A fitted model's guesses for possibly hypothetical materials (not calculations)

| Compound | Space group | Theory | Static k value |
|---|---|---|---|
| Al2SePo2 | #109 | ML-r2SCAN and r2SCAN+rVV10 | 8.9 |
| Sn2(PO4)F | Ama2 | ML-DFT-r2SCAN | 19.2 |
| Sr5P4O15 | P-3m1 | ML-r2SCANh | 13.0 |
| Ba3Ca10Zn3P50 | #62 | ML-DFT-r2SCAN | 13.5 |
| InGaLaP3 | #44 | ML-r2SCAN and r2SCAN+rVV10 | 19.7 |
| Ru2ZrGe | #225 | ML-DFT-r2SCAN | 57.2 |
| Li2InBi3O9 | #9 | ML-DFT-r2SCAN | 22.1 |
| Zr2N2Se | #164 | ML-DFT-r2SCAN | 23.0 |